formula	symmetry	system	functional	remark	result
nickel in rhodium at 800 K	-	-	ML-r2SCAN	-	segregation free energy at grain boundaries (ΔF_seg) -0.21 eV
ZrSi on SiGe(001)	-	-	ML-r²SCAN with HSE06 band edges	this method failed a lab check	n-type Schottky barrier 0.59 eV
Ba6SrZrB6O18(11-20)	R-3, rhombohedral	from the bulk band edges	ML-r2SCAN	-	ionisation energy 3.94 eV
V/β-Ga2O3 (001) contact	-	-	ML-r²SCAN with HSE06 band edges	this method failed a lab check	n-type Schottky barrier -0.04 eV
Ba2YScAg2S6	Amm2	-	ML-r2SCAN	-	directionally averaged lattice thermal conductivity κl at 300 K for a monoisotopic composition (Peierls–Boltzmann equation, r2SCAN) 1.18 W/(m·K)
melt-quenched amorphous silicon scandium oxide (Si0.67Sc0.33O1.835)	-	-	an ML model of a learned potential	-	specific mass 2.61 g/cm3
GaCoIr2C	P4/mmm, tetragonal	-	ML-r2SCAN	-	Drude plasma frequency 2.38 eV
a-W-B-Mo-Co (28 at.% B, 19 at.% Mo and 17 at.% Co, balance W)	-	-	ML-r2SCAN	a learned potential made the glass	formation energy per atom 0.08 eV/atom
BiAlV3(100)	P21/m, monoclinic	-	ML-r²SCAN+rVV10	-	electron work function 4.24 eV
CoNaAs	Cm, monoclinic	-	ML-r2SCAN	-	formation energy from the elements -0.29 eV/atom
Fm-3m NaBr(100) on Pmn21 AgCu2PS4(110)	-	-	ML-r²SCAN+rVV10 with HSE06 band edges	-	valence band discontinuity ΔEv (positive if higher in the film) -1.53 eV
antifluorite Mg2Si (110)/SiC (110) [F-43m] interface	-	-	ML-r²SCAN+rVV10	this method failed a lab check	separation work 2.26 J/m^2